Values estimated by a neural network for known or invented materials (not simulated directly)

Within ML-r2SCAN meta-GGA, Al1 Nb1 O4 [Cmc2$_1$] is found to have a maximum longitudinal g coefficient of 46 mV m/N.
Cd2 O1 Se1 [I-42d] was studied in ML-r²SCAN+rVV10 and r²SCAN, where its maximum longitudinal g coefficient equals 104 mV m/N.
As3 Mg1 O6 Tl1 [P31c] was studied in ML-r²SCAN and PBEsol+U, where its maximum longitudinal g coefficient equals 85 mV m/N.
Al3 B4 In1 O12 [Ama2] was studied in ML-r²SCAN and HSE06, where its maximum longitudinal g coefficient equals 27 mV m/N.